Estimates, from a fitted model

Columns: ML-estimated band gap [electron volts]; ML-estimated total thermal conductivity [W/(cm K)]; ML-estimated Youngs modulus [GPa]; ML-estimated formation enthalpy per atom [eV/atom]; ML-estimated mean atomic volume [Å³ per atom]
Ba$_2$Zn$_{0.5}$Cu$_{0.5}$HgO$_4$ 1.92 0.0129 77 -1.96 18.02
Li$_2$Te$_2$O$_7$ 3.85 0.053 164 -1.52 10.78
ErBa3B3O9 5.91 0.0189 99 -3.25 14.01
SrErBrO$_2$ 5.22 0.0262 92 -3.35 19.27
Ni6Ge6O24H12 4.07 0.0449 126 -1.46 9.21
CaTbAsO$_4$ 4.00 0.0212 97 -2.92 14.89
LiNbCu$_3$Se$_4$ 2.25 0.0241 48.6 -0.68 21.6
Ba$_2$As$_{1.66}$Sb$_{0.34}$S$_5$ 2.04 0.0069 40.3 -1.23 27.2
hexagonal ZnCGaN$_3$ [P6$_3$mc, hexagonal] 3.72 0.0417 103 -0.33 12.64
TlCuHgSiS$_4$ 1.91 0.00492 53 -0.52 22.2
Li$_{0.5}$SiCdHg$_{0.75}$S$_4$ 2.84 0.0091 48.3 -0.77 22.4
Ag$_{1.8}$Te$_{0.8}$S$_{0.2}$ 0.33 0.00203 35.8 -0.10 22.6
monoclinic Eu$_3$Nb$_2$Se$_9$ [P2$_1$/c, monoclinic] 0.90 0.0115 58 -1.41 24.8
In$_{0.9}$PRu$_{0.1}$ 1.22 0.0489 88 -0.32 23.5
TlNaZnO$_2$ 2.45 0.0156 65 -1.31 15.84
AlH$_4$C$_4$N$_2$O$_3$ 3.72 0.0308 28.2 -0.72 10.97
SrPbS$_3$ 1.48 0.0089 54 -1.09 25.4
CsZn2.8Cd1.2In5Te12 1.53 0.0085 36.2 -0.53 33.9
K$_2$RbLaIn$_2$S$_6$ 3.12 0.0097 37.9 -1.47 28.6
Nd$_{0.95}$Sm$_{0.05}$ScO$_3$ 5.54 0.0299 221 -3.89 12.94
TaAg$_3$P$_4$ 1.16 0.0291 72 -0.18 19.53
Mg$_{0.85}$Zn$_{0.15}$O 6.44 0.093 281 -2.92 9.39
Al$_{0.26}$In$_{0.74}$As$_{0.48}$Sb$_{0.52}$ 0.62 0.0373 67 -0.25 29.4
Gd2MoTi3O12 3.21 0.0204 146 -3.20 11.99